According to ML-HSE06+SOC, the HgZnSe (25% Hg)/AlAsP (43.75% P) interface (substrate: Ge(001)) (remark: this method failed a lab check) has a hole barrier from the first layer into the second of 0.00 eV. According to an ML model of a dielectric-dependent hybrid+SOC, PbZrO3/LaIn0.25Lu0.75O3 on Na0.5Ag0.5SbO3(001) (remark: this method failed a lab check) has a hole barrier from the first layer into the second of 0.39 eV. At the ML-r²SCAN level, Ag4PdZn (#12) shows a plasma frequency of 7.58 eV. According to ML-GGA-PBEsol, Cu2SnSeO2 (Imm2) has a bulk modulus of 77 GPa.